{"compound": "monoclinic HfF4", "method": "ML-r2SCAN", "cohesive energy with spin-orbit coupling [eV/atom]": 5.98}
{"compound": "VW2Ni8", "space_group": "C2/m", "method": "ML-r2SCAN", "cohesive energy with spin-orbit coupling [eV/atom]": 5.21}
{"compound": "Mn2CoP2Ir9Pb2", "space_group": "P4/mmm", "method": "ML-r2SCAN", "cohesive energy with spin-orbit coupling [eV/atom]": 5.12}
{"compound": "Zr2Co2Ga", "space_group": "Cmmm", "method": "ML-r2SCAN", "cohesive energy with spin-orbit coupling [eV/atom]": 5.01}
{"compound": "Mg2Bi2CuAgAu2", "space_group": "P-4m2", "method": "ML-r2SCAN", "cohesive energy with spin-orbit coupling [eV/atom]": 2.72}
{"compound": "Cu14LiF", "space_group": "Amm2", "method": "ML-r2SCAN", "cohesive energy with spin-orbit coupling [eV/atom]": 3.71}
{"compound": "Ho3Ti14Al9Fe7Ni6", "space_group": "P4/mmm", "method": "ML-r2SCAN", "cohesive energy with spin-orbit coupling [eV/atom]": 4.75}
{"compound": "CaZr2MgAs4", "space_group": "P2/m", "method": "ML-r2SCAN", "cohesive energy with spin-orbit coupling [eV/atom]": 4.51}
{"compound": "CaZnO2", "space_group": "I-42d", "method": "ML-r2SCAN", "cohesive energy with spin-orbit coupling [eV/atom]": 4.62}
{"compound": "Ca2Sn2AgP", "space_group": "P4mm", "method": "ML-r2SCAN+rVV10", "cohesive energy with spin-orbit coupling [eV/atom]": 3.61}
{"compound": "Ba5Cu6Rh3O6", "space_group": "C222_1", "method": "ML-r2SCAN", "cohesive energy with spin-orbit coupling [eV/atom]": 4.65}
{"compound": "Ca2Pd2SnP", "space_group": "Amm2", "method": "ML-r2SCAN", "cohesive energy with spin-orbit coupling [eV/atom]": 4.07}
{"compound": "La2PdAl2", "space_group": "C2/m", "method": "ML-r2SCAN", "cohesive energy with spin-orbit coupling [eV/atom]": 4.41}
{"compound": "GdCoNi4Ge2", "space_group": "P2/m", "method": "ML-r2SCAN", "cohesive energy with spin-orbit coupling [eV/atom]": 4.68}
{"compound": "SbPo", "space_group": "R-3m", "method": "ML-r2SCAN+rVV10", "cohesive energy with spin-orbit coupling [eV/atom]": 2.14}
{"compound": "TbMgGeBr", "space_group": "R-3m", "method": "ML-r2SCAN+rVV10", "cohesive energy with spin-orbit coupling [eV/atom]": 4.08}
{"compound": "YLaSbSe", "space_group": "R3m", "method": "ML-r2SCAN+rVV10", "cohesive energy with spin-orbit coupling [eV/atom]": 5.29}
{"compound": "TiFeAlZn", "space_group": "I-4m2", "method": "ML-r2SCAN", "cohesive energy with spin-orbit coupling [eV/atom]": 3.80}
{"compound": "Fr2SbF8", "space_group": "C2/m", "method": "ML-r2SCAN", "cohesive energy with spin-orbit coupling [eV/atom]": 3.48}
{"compound": "Pt5Cu2Zn", "space_group": "Pbam", "method": "ML-r2SCAN", "cohesive energy with spin-orbit coupling [eV/atom]": 4.61}
{"compound": "Sr2CuSbO6", "space_group": "P2_1/c", "method": "ML-r2SCAN", "cohesive energy with spin-orbit coupling [eV/atom]": 4.76}
{"compound": "Sc3Rb2S2", "space_group": "R-3m", "method": "ML-r2SCAN", "cohesive energy with spin-orbit coupling [eV/atom]": 3.88}
{"compound": "MgCdS2", "space_group": "Pmn21", "method": "ML-r2SCAN+rVV10", "cohesive energy with spin-orbit coupling [eV/atom]": 3.54}
{"compound": "Sc2PdSi2", "space_group": "C2/m", "method": "ML-r2SCAN", "cohesive energy with spin-orbit coupling [eV/atom]": 5.20}